{"compound": "Ca2GeP4O14", "space_group": "C2/c", "method": "ML-r²SCAN+U", "longitudinal speed of sound [km s⁻¹]": 6.30}
{"compound": "AuPS", "space_group": "Pbca", "method": "ML-r²SCAN", "longitudinal speed of sound [km s⁻¹]": 3.10}
{"compound": "CoMnSb", "space_group": "F-43m", "method": "ML-r²SCAN", "longitudinal speed of sound [km s⁻¹]": 4.89}
{"compound": "GdFe6Ge", "space_group": "P4/mmm", "method": "ML-r²SCAN", "longitudinal speed of sound [km s⁻¹]": 4.80}
{"compound": "Cs4CoF7", "space_group": "P-1", "method": "ML-r²SCAN+U", "longitudinal speed of sound [km s⁻¹]": 2.93}
{"compound": "Sn2CuBa3O3", "space_group": "Fm-3m", "method": "ML-r²SCAN+rVV10", "longitudinal speed of sound [km s⁻¹]": 4.05}
{"compound": "Yb2Co3Bi4Ir3O18", "space_group": "C2/m", "method": "ML-r²SCAN+U", "longitudinal speed of sound [km s⁻¹]": 4.50}
{"compound": "ZnBeO2", "space_group": "I-42d", "method": "ML-r²SCAN", "longitudinal speed of sound [km s⁻¹]": 7.88}
{"compound": "InScMg8Ba2", "space_group": "P3", "method": "ML-r²SCAN", "longitudinal speed of sound [km s⁻¹]": 4.10}
{"compound": "MgZnTe2", "space_group": "P3m1", "method": "ML-r²SCAN+rVV10", "longitudinal speed of sound [km s⁻¹]": 3.78}
{"compound": "CaGd", "space_group": "Pm-3m", "method": "ML-r²SCAN", "longitudinal speed of sound [km s⁻¹]": 3.25}
{"compound": "CP2", "space_group": "P63/mmc", "method": "ML-r²SCAN", "longitudinal speed of sound [km s⁻¹]": 7.49}
{"compound": "In3Ca2Sb3", "space_group": "Pmmm", "method": "ML-r²SCAN+rVV10", "longitudinal speed of sound [km s⁻¹]": 3.34}
{"compound": "CuKP2S6", "space_group": "C2/c", "method": "ML-r²SCAN", "longitudinal speed of sound [km s⁻¹]": 3.56}
{"compound": "beta-Zn2BaP2", "method": "ML-r²SCAN", "longitudinal speed of sound [km s⁻¹]": 4.47}
{"compound": "Sc3Ir12Cr", "space_group": "P4/mmm", "method": "ML-r²SCAN", "longitudinal speed of sound [km s⁻¹]": 5.09}
{"compound": "ZnIr4ScGe2", "space_group": "C2", "method": "ML-r²SCAN", "longitudinal speed of sound [km s⁻¹]": 4.60}
{"compound": "TiHfO4", "space_group": "P2/c", "method": "ML-r²SCAN", "longitudinal speed of sound [km s⁻¹]": 6.62}
{"compound": "Ca2Ni3Pt", "space_group": "R-3m", "method": "ML-r²SCAN", "longitudinal speed of sound [km s⁻¹]": 4.79}
{"compound": "Co6Al7Y6La3", "space_group": "I212121", "method": "ML-r²SCAN", "longitudinal speed of sound [km s⁻¹]": 4.78}
{"compound": "LaSbCo", "space_group": "P4/nmm", "method": "ML-r²SCAN", "longitudinal speed of sound [km s⁻¹]": 4.07}
{"compound": "ZrCuPd2", "space_group": "P4/nmm", "method": "ML-r²SCAN", "longitudinal speed of sound [km s⁻¹]": 4.93}
{"compound": "Cu2NbTiSi4", "space_group": "P4mm", "method": "ML-r²SCAN", "longitudinal speed of sound [km s⁻¹]": 7.36}
{"compound": "AgGeO2", "space_group": "P2/m", "method": "ML-r²SCAN", "longitudinal speed of sound [km s⁻¹]": 4.82}
{"compound": "Rh5NiFe2", "space_group": "I4/mmm", "method": "ML-r²SCAN", "longitudinal speed of sound [km s⁻¹]": 5.95}
{"compound": "Ba2YAlTe5", "space_group": "Cmc21", "method": "ML-r²SCAN+rVV10", "longitudinal speed of sound [km s⁻¹]": 3.25}
{"compound": "K2GeSe3", "space_group": "P-1", "method": "ML-r²SCAN+rVV10", "longitudinal speed of sound [km s⁻¹]": 2.85}
{"compound": "BiSc4As2S", "space_group": "P2/m", "method": "ML-r²SCAN+rVV10", "longitudinal speed of sound [km s⁻¹]": 5.35}
{"compound": "TlSc3S2", "space_group": "Immm", "method": "ML-r²SCAN", "longitudinal speed of sound [km s⁻¹]": 5.22}
{"compound": "SrBaPt4", "space_group": "I4/mmm", "method": "ML-r²SCAN", "longitudinal speed of sound [km s⁻¹]": 3.66}
{"compound": "Cr3S2Ni", "space_group": "P4/mmm", "method": "ML-r²SCAN", "longitudinal speed of sound [km s⁻¹]": 5.23}
{"compound": "Ni12TaTi3", "space_group": "P-6m2", "method": "ML-r²SCAN", "longitudinal speed of sound [km s⁻¹]": 6.26}